None of the values below was calculated or measured; each is a machine-learned estimate of what the named method would yield. Some random noise has been added.

For reference, the ML-estimated HSE06 neutral binding energy (referenced to the two isolated neutral defects, positive if pairing is favoured) for rutile TiO2 containing a vacancy left by a missing Ti atom and the vanadium interstitial as nearest neighbours is about 8.5 eV.
The ML-estimated HSE06 value of the neutral-state binding energy for Si2N2O with substitutional P on the O site sitting right next to Au occupying one N site is 1.60 eV.
Evaluating the pair stabilization energy (energy saved by combining two neutral defects into a neutral complex) for Be at a site normally held by Zn in the first coordination shell of Au on the Zn sublattice in zinc-blende ZnSe with ML-estimated HSE06 gives 0.80 eV.
For the complex binding energy (sum of the two neutral formation energies minus that of the neutral pair) for a defect pair in cuprite Cu2O with Mg substituting for Cu next to the Bi_O substitutional defect, the ML-estimated HSE06 value is 0.3 eV.
For Zn at an interstitial site immediately neighbouring substitutional Pt on the B site in zinc-blende BAs, the pairing energy (isolated neutral defects minus neutral pair, positive if bound) expected from ML-estimated HSE06 is about 1.22 eV.
As for the Ta-on-Sn substitution and a single O vacancy on neighbouring sites in litharge-type SnO, the neutral-state binding energy with ML-estimated HSE06 comes out at about -0.07 eV.
The ML-estimated HSE06 prediction for the binding energy (drop in energy from two distant neutral defects to one neutral pair) of the product of one Mn atom in an interstitial position falling into an empty O lattice site in Y2O3 (Ia-3) is 1.9 eV.
Note on a defect pair in zinc-blende InP with F substituting for P next to Ga at a site normally held by In (remark: all defects neutral): defect-pair binding energy with ML-estimated HSE06 is 0.3 eV.
Question: For the first-neighbour pair formed by the Zn interstitial and the B_i defect in cuprite Cu2O, what is the complex binding energy (sum of the two neutral formation energies minus that of the neutral pair) in ML-estimated HSE06? Answer: 1.9 eV.
The entry for an adsorbed Mo atom paired with one Bi atom in place of a host Se atom at nearest-neighbour distance in monolayer WSe2 records the ML-estimated HSE06 defect binding energy (pair and separate parts all uncharged, positive means bound) as 1.7 eV.
The ML-estimated HSE06 data give the complex binding energy (sum of the two neutral formation energies minus that of the neutral pair) for the nearest-neighbour configuration of Br on the S sublattice and a single Br atom replacing S in monolayer WS2 as about 1.0 eV.
The ML-estimated HSE06 data give the binding energy (separated minus paired, all defects neutral) for an extra S atom between lattice sites and the N-on-O substitution in adjacent positions in the bixbyite In2O3 lattice as 1.93 eV.
The ML-estimated HSE06 data give the neutral complex binding energy for a defect pair in zinc-blende AlAs with the As monovacancy next to one Be atom in place of a host Al atom as 2.5 eV.
The entry for a complex of the S vacancy and substitutional Sb on the W site at nearest-neighbour separation in monolayer WS2 (remark: all defects neutral) records the ML-estimated HSE06 defect-defect binding energy as 2.0 eV.
Modelling an interstitial Ta atom with interstitial F as its nearest neighbour in ZrSiO4 with ML-estimated HSE06, one finds that the pair binding energy (neutral charge states, negative if unbound) is 6.1 eV.
Modelling a single Ru interstitial in the first coordination shell of an extra Mo atom between lattice sites in fluorite CeO2 with ML-estimated HSE06, one finds that the pair dissociation energy (energy needed to split the neutral pair into isolated neutral defects) is 0.27 eV.
